Estimates from a network trained on simulations for materials that may not exist.

Q: What does ML-RPBE give for the (100) surface of Rh3SiB [P21/m]?
A: The γ_surf is 1.52 J/m^2.